Surrogate-model predictions

{"compound": "cubic LaSn3 (111)/hexagonal PbI2 (0001)", "method": "ML-estimated r2SCAN+rVV10", "remark": "this method failed a lab check: work of separation", "work of separation [J/m²]": 0.3}
{"compound": "P63/m Ti3Se4(10-10) on Im-3m Li(110)", "method": "ML-estimated r2SCAN+rVV10", "work of separation [J/m²]": 1.59}
{"compound": "cubic LaRu2 (100)/cubic ZrRu (110)", "method": "ML-estimated r2SCAN+rVV10", "work of separation [J/m²]": 3.63}
{"compound": "orthorhombic CuTe (001)/orthorhombic PdSi (101)", "method": "ML-estimated r2SCAN+rVV10", "work of separation [J/m²]": 0.76}
{"compound": "Fm-3m Rh(111) on Ibam Ba2ZnSb2(010)", "method": "ML-estimated r2SCAN+rVV10", "remark": "this method failed a lab check: work of separation", "work of separation [J/m²]": 1.89}
{"compound": "Im-3m Nb(110) on R3c BiFeO3(11-20)", "method": "ML-estimated r2SCAN+rVV10", "remark": "this method failed a lab check: work of separation", "work of separation [J/m²]": 3.9}
{"compound": "cubic YbIn (111)/cubic Cu (100)", "method": "ML-estimated r2SCAN+rVV10", "work of separation [J/m²]": 2.59}
{"compound": "cubic YIr2 (110)/cubic Li (110)", "method": "ML-estimated r2SCAN+rVV10", "work of separation [J/m²]": 2.73}
{"compound": "cubic TmIn3 (111)/hexagonal K3As (0001)", "method": "ML-estimated r2SCAN+rVV10", "remark": "this method failed a lab check: work of separation", "work of separation [J/m²]": 0.63}
{"compound": "cubic Cu (110)/cubic SrTl (100)", "method": "ML-estimated r2SCAN+rVV10", "work of separation [J/m²]": 2.13}
{"compound": "trigonal NiTe2 (0001)/trigonal BaZnO2 (10-10)", "method": "ML-estimated r2SCAN+rVV10", "remark": "this method failed a lab check: work of separation", "work of separation [J/m²]": 0.66}
{"compound": "hexagonal V2AlC (0001)/monoclinic ScAl3N4 (010) [wurtzite (11-20)]", "method": "ML-estimated r2SCAN+rVV10", "remark": "this method failed a lab check: work of separation", "work of separation [J/m²]": 2.82}
{"compound": "monoclinic HfS3 (001)/cubic BN (110)", "method": "ML-estimated r2SCAN+rVV10", "work of separation [J/m²]": 0.45}
{"compound": "W (110) [Im-3m]/hexagonal PbI2 (0001)", "method": "ML-estimated r2SCAN+rVV10", "remark": "this method failed a lab check: work of separation", "work of separation [J/m²]": 0.54}
{"compound": "tetragonal Ta3B2 (110)/cubic Ag (111)", "method": "ML-estimated r2SCAN+rVV10", "work of separation [J/m²]": 2.9}
{"compound": "Ag (001) bonded to Ti2N (110)", "method": "ML-estimated r2SCAN+rVV10", "remark": "this method has passed no lab check, and failed one on pairs that react", "work of separation [J/m²]": 2.55}